# Predictions of a model fitted to DFT for possibly hypothetical materials (not first-principles results)

[ML-r2SCAN+rVV10 with HSE06 band edges] Nb₃Sn(100)/InPO₄(001) (remark: this method failed a lab check): φ_Bn = 1.5 eV
[ML-r2SCAN+rVV10 with HSE06 band edges] IrO₂(110)/InGaAs₂(100) [zincblende (110)] (remark: this method failed a lab check): φ_Bn = 0.2 eV
[ML-r2SCAN+rVV10 with HSE06 band edges] Fm-3m Co2FeSi(110) on Pbcn AlTaO4(010) (remark: this method failed a lab check): φ_Bn = 1.3 eV
[ML-r2SCAN+rVV10 with HSE06 band edges] ZrIr₃(100)/RuGe(110) (remark: this method failed a lab check): φ_Bn = 0.4 eV